PbTeSe3 in Pna21 was studied in ML-r2SCAN+rVV10, where its enthalpy of formation equals -0.2 eV per atom.